Surrogate-model predictions

α-Al2O3 (space group R-3c), Ca_Al-Sc_Al pair; ML-HSE06; energy gain upon Ca_Al(+1) + Sc_Al(0) → Ca_Al–Sc_Al(+1) 0.31 eV